Estimates from a network trained on simulations for real and hypothetical materials

Crystal	Symmetry	System	Theory	Remark	Result
MoW on amorphous Al2O3	-	-	ML-DFT-r2SCAN	a learned potential made the glass	W_sep (unrelaxed) 2.34 J m-2
ML α-In2Se3 (tetrahedral In down) contacted by ZrTe2	-	-	ML-r2SCAN+rVV10	-	W_ad (unrelaxed) 0.26 J m-2
strontium mercury iridium antimonide Sr2HgIr3Sb4	P-4m2, #115	-	ML-DFT-r2SCAN	-	predicted electronic band gap 0.00 eV
Al2IrRh3O9	R3	interstitial O, in the growth that favours it most	ML-r2SCAN with HSE06 band edges	further charges may be stable	defect formation energy at mid-gap 3.75 eV
CdSiH16C6S	Pm, #6	-	ML-r2SCAN+rVV10	-	effective mass of electrons 0.88 m_e
manganese boride MnB3	P-3m1, #164	(11-20) slab	ML-DFT-r2SCAN	-	WF 4.84 eV
Ti3SiC2(0001)/monoclinic BiVO4(11-1) junction, lattice match 4	-	-	ML-r2SCAN+rVV10	this method failed a lab check	work of separation per unit area 3.88 J m-2
PtF4(100)/BeTe(100) junction, lattice match 2	-	-	ML-r2SCAN+rVV10	this method failed a lab check	work of separation per unit area 3.17 J m-2
magnesium silver boride Mg2AgB	Cmcm, #63	-	ML-DFT-PBEsol	-	compression modulus 76 GPa
Mg2MnSTe4Zn2	R3, #146	-	ML-HSE06, on the structure from r2SCAN+rVV10	-	clamped-ion dielectric permittivity ε(∞) 5.88
Si with an a-Nb0.7Sn0.3O2.35 overlayer	-	-	ML-r2SCAN with hybrid band edges	a learned potential made the glass; this method failed a lab check	ΔE_c (Nb0.7Sn0.3O2.35 minus Si) 0.26 eV
gallium oxide Ga2O3	C2/m, #12	Mg-on-Ga substitution	an ML model of the study of a defect (r2SCAN, against HSE06's band edges)	further charges may be stable	E_form (mid-gap Fermi level, growth conditions favoring the defect) 1.07 eV
amorphous (Nb₂O₅)₀.₄₀₈(WO₃)₀.₃₉₄(ZnO)₀.₁₉₇	-	-	ML-DFT-r2SCAN	a learned potential made the glass	dielectric constant κ (static) 16.4
Ru-Au compound RuAu	Imma, #74	-	ML-DFT-r2SCAN	-	Drude plasma energy ħΩ_p 5.84 eV
PtSc/a-HfO2	-	-	ML-DFT-r2SCAN	a learned potential made the glass; this method failed a lab check	effective gate work function φ_m,eff 3.55 eV
Ca6Fr4MoO12Ru	Pnma, #62	-	ML-r2SCAN+rVV10	-	effective mass of a hole (m*_h) 13.8 m_e
potassium zinc scandium telluride KZnScTe3	Cmcm, #63	(100) slab	ML-r2SCAN+rVV10	-	ionization energy 4.70 eV
barium iron chromium oxide Ba2FeCrO5	P-1, #2	-	ML-r2SCAN+U and HSE06	-	static relative permittivity 16.8
ClGe9H10O9Sm	P-1, #2	-	ML-r2SCAN+rVV10	-	effective mass of electrons 1.87 m_e
amorphous Si50Na28B17Li5 oxide	-	-	ML-DFT-r2SCAN	a learned potential made the glass	dielectric constant κ (static) 5.21
ML WSSe (S side down) contacted by TiC(100)	-	-	ML-r2SCAN+rVV10 with HSE06 band edges	this method failed a lab check	n-type barrier height 0.58 eV
a-Ga0.11As0.41S0.48	-	-	an ML model of a learned potential	-	specific mass 3.45 g/cc
I-4 Ni3P(110) on Fm-3m LiI(100)	-	-	ML-r2SCAN+rVV10	this method failed a lab check	work of separation per unit area 0.55 J m-2
B2HfIrSiTi6	C2/m, #12	-	ML-DFT-r2SCAN	-	Drude plasma energy ħΩ_p 2.41 eV